Predictions of a model fitted to DFT for materials that may not exist (not calculations).

When Bi3O10PaTh (space group P1) is calculated with ML-HSE06, the optical permittivity ε_opt is 5.24.

We ran ML-r2SCAN with hybrid band edges on the amorphous Ga0.8Ge0.2O1.6/GaN insulator-semiconductor interface (remark: a learned potential made the glass; this method failed a lab check) and found that its conduction-band offset ΔEc (insulator relative to the semiconductor) is 0.52 eV.